Surrogate-model predictions

zinc-blende BAs, Sc_B substitution next to tungsten replacing a boron atom by ML-predicted HSE06 => binding energy of the 0 complex 0.19 eV
HfZrO4 (space group Pc), phosphorus substituting for hafnium next to a Sr_Hf substitution, an ordered alloy by surrogate HSE06 => binding energy (positive if they attract) (P_Hf(+1) + Sr_Hf(0) → P_Hf–Sr_Hf(+1)) 1.26 eV
hafnon (HfSiO4), carbon on the oxygen site next to strontium substituting for hafnium by estimated HSE06 (remark: shallow levels aren't counted) => E_C − ε(-3/-4) 2.39 eV
germanium-I, S substitutional next to interstitial vanadium by surrogate DFT-HSE06 => E_b (neutral pair from neutral constituents, energy cost of separating the pair) 1.42 eV
ceria (CeO2), P occupying one Ce site adjacent to Sc occupying one Ce site by ML-estimated HSE06 (remark: shallow levels aren't counted) => 0/-2 transition level relative to the CBM (downward) 0.39 eV
SiGe, ordered as zinc blende (the real alloy is random), Li atom at an interstitial site beside a Ge vacancy by ML-estimated HSE06 => pair binding energy (v_Ge(0) + Li_i(+1) → v_Ge–Li_i(+1)) 0.61 eV
wurtzite AlN (space group P63mc), As_Al substitution paired with a vacant Al site by surrogate HSE06 => complex binding energy for total charge -1 3.54 eV
baddeleyite (ZrO2), Ta on the Zr sublattice as a nearest neighbour of In substituting for Zr by ML-estimated HSE06 (remark: shallow levels aren't counted) => +1/0 transition level relative to the CBM (downward) 4.81 eV
rutile SnO2, Cu on Sn's site next to a vacancy of O by ML-predicted HSE06 => fixed-charge binding energy for Cu_Sn(0) + v_O(+2) → Cu_Sn–v_O(+2) 1.39 eV
m-HfO2, C on Hf's site next to Li on Hf's site by ML-estimated HSE06 => binding energy at E_F = the conduction band's bottom -1.56 eV
fluorite calcium fluoride, vanadium interstitial complexed with a vanadium interstitial by ML-estimated hybrid DFT (HSE06) (remark: shallow levels aren't counted) => (4+/2+) transition level above the valence band 4.48 eV
α-Al2O3 (space group R-3c), B on Al's site next to Sb on Al's site by ML-predicted HSE06 => complex binding energy for total charge -4 0.79 eV
SiC (space group P63mc), migration of interstitial Cd, 4H, charge +2 by estimated r2SCAN => rate-limiting migration barrier 1.36 eV
TiO2, interstitial Ba atoms in charge state +2, rutile by ML-r2SCAN => migration barrier 1.73 eV
bixbyite Y2O3, nearest-neighbor pair of Sn replacing an Y atom and P replacing an O atom by ML-HSE06 => E_B (neutral) 3.42 eV
TiC (space group Fm-3m), Ba on C moving with a neighbouring V_C, rock-salt by ML-r2SCAN => hopping barrier for long-range diffusion 5.06 eV
ZrSiO4, Zn_i with charge +2, zircon-type by ML-r2SCAN => migration barrier 0.12 eV
beta-Ga2O3 (space group C2/m), hydrogen interstitial beside manganese at a gallium site by estimated HSE06 (remark: shallow levels aren't counted) => transition level above valence band (+3/+2) 0.21 eV
diamond cubic Si (space group Fd-3m), Cl_i-Fe_i complex by ML-HSE06 => neutral-state association energy 0.7 eV
Sc2O3, interstitial Y carrying total charge +3, bixbyite by ML-r2SCAN => long-range migration barrier 2.11 eV
SnO (space group P4/nmm), In migration by the interstitial mechanism, tetragonal, charge +3 by ML-r2SCAN => migration barrier 0.87 eV
α-GaN, one S atom in place of a host N atom with substitutional I on the N site as its nearest neighbour by estimated HSE06 => binding energy (positive if they attract) (I_N(+2) + S_N(+1) → I_N–S_N(+3)) -0.75 eV
GaAs, Nb_Ga + V_Ga complex in the -1 charge state, zinc-blende by surrogate r2SCAN => diffusion barrier 2.07 eV
wurtzite BeO, complex of a vacant O site and Ge at a site normally held by Be at nearest-neighbour separation by ML-HSE06 => binding energy evaluated at the conduction band's bottom 1.34 eV
InP, mobile interstitial Nb in the +5 charge state, zinc-blende by ML-r2SCAN => activation energy for migration 2.57 eV
wurtzite ZnO (space group P63mc), Nb on Zn's site next to interstitial Ni by ML-estimated HSE06 => pair binding energy (Nb_Zn(+1) + Ni_i(0) + e⁻ → Nb_Zn–Ni_i(0)) 0.26 eV
orthorhombic Si2N2O, diffusing Fe interstitials, q = +3 by ML-estimated r2SCAN => migration barrier 0.69 eV
rhombohedral LaAlO3 (space group R-3c), complex of Lu on the La site and interstitial O by ML-estimated HSE06 => binding energy when E_F lies at the valence band's top 0.24 eV
ZnS (space group F-43m), Pd migration by the interstitial mechanism, zinc-blende, charge +1 by ML-r2SCAN => kinetic barrier to long-range diffusion 0.32 eV
ZnTe (space group F-43m), Mo migration by the interstitial mechanism, zinc-blende, charge +1 by ML-estimated HSE06 => kinetic barrier to long-range diffusion 1.15 eV
alpha-quartz SiO2 (space group P3221), Te on O's site next to Zr on Si's site by ML-predicted HSE06 => binding energy (positive if they attract) (Te_O(+1) + Zr_Si(0) → Te_O–Zr_Si(+1)) 1.17 eV
diamond (C), complex of S at a C site and a N_i interstitial by estimated HSE06 => complex binding energy with E_F at the valence band's top -0.37 eV